Crystal, Symmetry, Theory, Result
tetragonal Sn (110) grown on tetragonal BaNb4O6 (001), -, ML-r²SCAN+rVV10, contact potential difference V_CPD 1.69 eV
trigonal ordered Na1.5Li0.5BeH4, "P-3m1, #164", ML-r2SCAN, effective mass of holes in the a–b plane 1.92 m0
hexagonal CrCu6Po2Sb9S18, "P63, #173", ML-r²SCAN shifted to the HSE06 gap, ordinary index no at 589 nm (E ⊥ c) 4.12
hexagonal Y3Fe2Ni4Ge3B3, "P63/mmc, #194", ML-r2SCAN, "ε″ (interband, 0.5 eV) 58"